Estimated by a model fitted to DFT

ML-predicted HSE06 predicts that a single F interstitial in the first coordination shell of a single Mn interstitial in 4H-SiC (remark: shallow levels aren't counted) has a transition level above valence band (0/-1) of 2.62 eV.
ML-HSE06 gives the first-neighbour pair formed by La at a site normally held by Hf and the Ba-on-Hf substitution in monoclinic HfO2 an energy released by the reaction Ba_Hf(+1) + La_Hf(0) → Ba_Hf–La_Hf(+1) of 0.46 eV.
ML-HSE06 gives the nearest-neighbour pair of Mg on the Zr sublattice and the In-on-Zr substitution in baddeleyite (ZrO2) a binding energy (positive if they attract) (In_Zr(-1) + Mg_Zr(-2) → In_Zr–Mg_Zr(-3)) of -0.26 eV.
surrogate HSE06 predicts that a nearest-neighbor pair of interstitial Ni and Si on the Al site in α-Al2O3 has a binding energy of the +1 complex of 0.4 eV.
surrogate HSE06 gives interstitial C next to interstitial Cu in α-quartz SiO2 a binding energy with the Fermi level at the valence band's top of -3 eV.
ML-predicted HSE06 predicts that a nearest-neighbor pair of Sr in place of one Ga atom and a Be atom occupying a Ga site in wurtzite GaN (remark: shallow levels aren't counted) has a ε(-1/-2) above the valence band maximum of 1.58 eV.
ML-estimated r2SCAN gives Ta on interstitial sites [+4] in zinc-blende ZnS a diffusion barrier of 1.62 eV.
surrogate r²SCAN predicts that interstitial vanadium diffusion in β-Ga2O3 (C2/m) (5+ charge state) has a migration barrier of 1.1 eV.